Q: What does ML-DFT-HSE06 give for Mn3As(PO4)4 in Pm?
A: The estimated smallest direct band-gap energy Eg,dir is 2.07 eV.

Task: estimate the ML-DFT-HSE06 result for Li2TaNbO6 in Fdd2.
Answer: estimated smallest direct band-gap energy Eg,dir 4.89 eV

Q: What does ML-r2SCAN+rVV10 give for K4SrYU4S12 in Pnma?
A: The estimated smallest direct band-gap energy Eg,dir is 0.29 eV.

Q: What does ML-r2SCAN+rVV10 give for RbLi2LaAs2 in P-3m1?
A: The estimated smallest direct band-gap energy Eg,dir is 1.61 eV.

Task: estimate the ML-DFT-HSE06 result for Ge3O2F2 in C2/c.
Answer: estimated smallest direct band-gap energy Eg,dir 3.69 eV

Task: estimate the ML-DFT-HSE06 result for KNaUTiO6 in P42/m.
Answer: estimated smallest direct band-gap energy Eg,dir 3.95 eV

Q: What does ML-GW (G0W0@r2SCAN) give for Ba4SnS5 in I4?
A: The estimated smallest direct band-gap energy Eg,dir is 3.52 eV.

Task: estimate the ML-DFT-r2SCAN result for VSe in P63/mmc.
Answer: estimated smallest direct band-gap energy Eg,dir 1.54 eV

Task: estimate the ML-DFT-HSE06 result for KAl11O16(OH)2 in R-3m.
Answer: estimated smallest direct band-gap energy Eg,dir 6.90 eV

Q: What does ML-DFT-HSE06 give for ZnO3 in I4/mcm?
A: The estimated smallest direct band-gap energy Eg,dir is 3.89 eV.

Task: estimate the ML-r2SCAN+U result for TiNi4O8 in R3m.
Answer: estimated smallest direct band-gap energy Eg,dir 0.70 eV

Q: What does ML-r2SCAN+rVV10 give for Sn3As2Te2S4 in R-3m?
A: The estimated smallest direct band-gap energy Eg,dir is 0.28 eV.

Q: What does ML-DFT-HSE06 give for NaTiCl4 in C2/c?
A: The estimated smallest direct band-gap energy Eg,dir is 2.82 eV.

Task: estimate the ML-r2SCAN+U result for CuNiVO4 in P4122.
Answer: estimated smallest direct band-gap energy Eg,dir 0.68 eV

Task: estimate the ML-DFT-HSE06 result for FrRbPa2O6 in Fm-3m.
Answer: estimated smallest direct band-gap energy Eg,dir 4.71 eV

Q: What does ML-r2SCAN+rVV10 give for C20H14F2Bi2 in P21/c?
A: The estimated smallest direct band-gap energy Eg,dir is 3.03 eV.

Q: What does ML-DFT-r2SCAN give for BaZnOTe in R3m?
A: The estimated smallest direct band-gap energy Eg,dir is 2.42 eV.

Q: What does ML-DFT-HSE06 give for KNa3Sc12O20 in P-1?
A: The estimated smallest direct band-gap energy Eg,dir is 5.66 eV.

Q: What does ML-r2SCAN+U give for CoV3Ti2O8 in Cmcm?
A: The estimated smallest direct band-gap energy Eg,dir is 0.96 eV.

Task: estimate the ML-DFT-r2SCAN result for Er2ZnB4S10 in P21/c (remark: 4f levels left out).
Answer: estimated smallest direct band-gap energy Eg,dir 2.50 eV

Q: What does ML-r2SCAN+rVV10 give for MnAl3SbSe5 in P1?
A: The estimated smallest direct band-gap energy Eg,dir is 1.84 eV.

Task: estimate the ML-DFT-HSE06 result for AgPb2GaSe4 in Cm.
Answer: estimated smallest direct band-gap energy Eg,dir 1.46 eV

Q: What does ML-DFT-HSE06 give for AuN3 in P-43m?
A: The estimated smallest direct band-gap energy Eg,dir is 2.43 eV.

Q: What does ML-DFT-r2SCAN give for YSc3Se6 in Ia-3?
A: The estimated smallest direct band-gap energy Eg,dir is 1.44 eV.